{"formula": "ZnSc6Te2", "sg": "No. 189", "xc": "ML-r2SCAN+rVV10", "bulk modulus [GPa]": 76}
{"formula": "Sr7Sn2PdPt7", "sg": "Cmcm", "xc": "ML-r2SCAN", "bulk modulus [GPa]": 66}